These notes report only estimates from a machine-learned model of what the named methods would give, not calculations or measurements. Some random noise has been added.

Density functional theory with ML-estimated r2SCAN puts the solute segregation energy (energy with the dopant at its preferred interface site less that with it in the semiconductor) for Au at an interstitial site at the Pt3Si/SiGe(001) interface (remark: an idealized interface) at -2.2 eV.
Going by ML-estimated r2SCAN, the interface segregation energy (referenced to the dopant inside the semiconductor, negative if the best interface site attracts it) for the S_Si substitutional defect at the plane of contact between Ca and Si(001) (remark: an idealized interface) should be -4.2 eV.
This section concerns the nearest-neighbour configuration of Se substituting for Ge and one O atom in an interstitial position in germanium (remark: all defects neutral), whose defect-defect binding energy in ML-estimated HSE06 is 1.0 eV.
The ML-estimated HSE06 prediction for the pair binding energy (neutral charge states, negative if unbound) of the first-neighbour pair formed by a substitutional H atom and a single Li interstitial in Ge is 1.6 eV.
Going by ML-estimated HSE06, the pair binding energy (energy of the isolated neutral defects minus that of the neutral pair) for BAs containing interstitial Hf and the B_i defect as nearest neighbours should be 1.6 eV.
Q: What is the ML-estimated HSE06 vacancy-dopant cluster binding energy (amount by which the neutral cluster lies below all its isolated neutral parts) for a complex of one vacancy and one Se and two As on adjoining lattice sites in silicon? A: 6.4 eV.
For an extra Ti atom between lattice sites and interstitial Cl in adjacent positions in the Ge (Fd-3m) lattice, the pair dissociation energy (energy needed to split the neutral pair into isolated neutral defects) expected from ML-estimated HSE06 is about 0.5 eV.
Evaluating the relaxed work of separation (cost per unit area of detaching the film, with the impurity on the more favourable face) for the Co(0001)/BaO(001) (rock salt structure) junction incorporating C at 13.1 atoms per nm² (remark: this method failed a lab check: a work of adhesion's change between two substrates) with ML-estimated r2SCAN+rVV10 gives 1.30 J/m2.
Method: ML-estimated HSE06; property: pair binding energy (neutral charge states, negative if unbound); structure: the In-on-Al substitution with a single Mo interstitial as its nearest neighbour in Al2O3 (C2/m); value: about 0.6 eV.
For S at an interstitial site and the Cu-on-Ge substitution on neighbouring sites in SiGe, ordered as zinc blende (the real alloy is random), the binding energy (cost of moving the two defects far apart, all species neutral) expected from ML-estimated HSE06 is 1.2 eV.
For the neutral-pair binding energy (positive when the pair is more stable than its separate neutral parts) for an interstitial vanadium atom and As on the C sublattice on neighbouring sites in 4H-SiC, the ML-estimated HSE06 value is 0.5 eV.
For the incremental binding energy (separate cluster and interstitial minus the combined complex, all neutral) of an interstitial Na atom attached to the dopant-decorated vacancy GaV in Si (Fd-3m), ML-estimated HSE06 yields about 2.2 eV.
For a single Y atom replacing Zn adjacent to one P atom in place of a host Se atom in zinc-blende ZnSe, the ML-estimated HSE06 neutral-state binding energy is 2.6 eV.
The ML-estimated r2SCAN dopant segregation energy (best interface site relative to the semiconductor interior, negative if the interface is preferred) for a single C interstitial at the junction of VPd3 and SiGe(001) (remark: an idealized interface) is -1.76 eV.
